compound	space group	method	phonon-limited resistivity at 300 K [μΩ cm]
BaAl2	Imma	ML-r²SCAN	49